Surrogate-model predictions

crystal  functional  remark  work of separation [J/m²]
film of SrRuO$_{3}$(100) (Pnma) on Si$_{3}$N$_{4}$(10$\bar{1}$0) (P31c)  ML-r2SCAN+rVV10  this method failed a lab check: work of separation  3.09
Fm-3m LaMg3(110) on Fm-3m Al(110)  ML-r2SCAN+rVV10  -  1.82
film of Nb$_{21}$S$_{8}$(100) (I4/m) on NaH(100) (Fm$\bar{3}$m)  ML-r2SCAN+rVV10  this method failed a lab check: work of separation  1.26
Fd-3m Bi2Ir2O7(100) on P-6m2 TaN(10-10)  ML-r2SCAN+rVV10  -  1.3
film of Ho(10$\bar{1}$1) (P6$_{3}$/mmc) on Cr(100) (Im$\bar{3}$m)  ML-r2SCAN+rVV10  -  2.76
film of LaSb(100) (Fm$\bar{3}$m) on LaSn$_{3}$(110) (Pm$\bar{3}$m)  ML-r2SCAN+rVV10  -  0.99
TiN(001) on SnO2(100) (rutile structure)  ML-r2SCAN+rVV10  this method failed a lab check: a work of adhesion's change between two substrates  1.76
P63/mmc Zn(10-10) on Pnma MoO3(100)  ML-r2SCAN+rVV10  this method failed a lab check: work of separation  0.67
film of FePd(101) (P4/mmm) on LaRh$_{2}$(110) (Fd$\bar{3}$m)  ML-r2SCAN+rVV10  -  3.17
film of Se(10$\bar{1}$0) (P3$_{1}$21) on HfO$_{2}$(010) (Pbca)  ML-r2SCAN+rVV10  -  0.52
Pna21 CdP2(100) on P4/nmm CaHCl(001)  ML-r2SCAN+rVV10  -  0.3
film of Cu(110) (Fm$\bar{3}$m) on Mg$_{3}$Nb$_{6}$O$_{11}$(11$\bar{2}$0) (P$\bar{3}$m1)  ML-r2SCAN+rVV10  this method failed a lab check: work of separation  1.53
film of La(001) on PbO(001) (litharge structure)  ML-r2SCAN+rVV10  this method failed a lab check: a work of adhesion's change between two substrates  0.66
Im-3m W(110) on R-3m Ba2NF(10-14)  ML-r2SCAN+rVV10  this method failed a lab check: work of separation  1.91
Pm-3m SrHg(100) on P4/nmm AgLaOS(102)  ML-r2SCAN+rVV10  this method failed a lab check: work of separation  1.38
film of HfTe$_{2}$(0001) (P$\bar{3}$m1) on TeO$_{2}$(100) (P4$_{1}$2$_{1}$2)  ML-r2SCAN+rVV10  this method failed a lab check: work of separation  0.19
film of Au(100) (Fm$\bar{3}$m) on Ti$_{5}$Si$_{3}$(10$\bar{1}$0) (P6$_{3}$/mcm)  ML-r2SCAN+rVV10  -  3.85
film of ScPd$_{3}$(110) (Pm$\bar{3}$m) on GeSe(001) (Pnma)  ML-r2SCAN+rVV10  this method failed a lab check: work of separation  2.42
Fm-3m SrCl2(111) on F-43m BN(111)B  ML-r2SCAN+rVV10  -  0.86
film of Co$_{2}$FeSi(110) (Fm$\bar{3}$m) on RuAl(110) (Pm$\bar{3}$m)  ML-r2SCAN+rVV10  -  4.54
film of PdSe$_{2}$(001) (Pbca) on Cu$_{2}$ZnSiTe$_{4}$(001) (I$\bar{4}$2m)  ML-r2SCAN+rVV10  -  0.56
Imm2 Cu2GeTe3(010) on I4/mmm Bi2O2Se(101)  ML-r2SCAN+rVV10  this method failed a lab check: work of separation  0.32
film of SrMg$_{2}$Bi$_{2}$(0001) (P$\bar{3}$m1) on RbO(013) (Immm)  ML-r2SCAN+rVV10  -  0.49
film of RuS$_{2}$(100) (Pa$\bar{3}$) on ZnSiAs$_{2}$(100) (I$\bar{4}$2d)  ML-r2SCAN+rVV10  -  1.04